# Values estimated by a neural network for possibly hypothetical materials (not calculations)

Task: estimate the ML-r2SCAN meta-GGA result for ordered HfAl0.875Ga0.125 in Pnma.
Answer: formation energy -0.4 eV/atom

Task: estimate the ML-r²SCAN+rVV10 result for Ca10FHO11Zn in R3m.
Answer: formation energy -3.1 eV/atom